These calculated values have been blurred a little, so none is exact.

Modelling N at an interstitial site neighboring H at an interstitial site in m-HfO2 (remark: H_i–N_i can rearrange into a lower defect; N_i can rearrange into a lower defect) with approximate HSE06 hybrid DFT, one finds that the binding energy (positive if they attract) (between neutral defects) is about 3.82 eV.
This section concerns the Se vacancy neighboring Ta incorporated on the W sublattice in 2H-Se2W, whose binding energy (positive if they attract) (between neutral defects) in approximate HSE06 hybrid DFT is 0.31 eV.
The table lists the approximate HSE06 hybrid DFT binding energy (positive if they attract) (between neutral defects) for Sn incorporated on the Si sublattice neighboring N incorporated on the O sublattice in alpha-quartz O2Si as about 0.1 eV.
The short answer is that the approximate HSE06 hybrid DFT binding energy (positive if they attract) (between neutral defects) for N on C's site next to interstitial F in 4H-SiC (P63mc) is 3.6 eV.
Turning to In incorporated on the Zn sublattice neighboring Cl incorporated on the O sublattice in wurtzite OZn, the approximate HSE06 hybrid DFT binding energy (positive if they attract) (between neutral defects) amounts to about -0.75 eV.
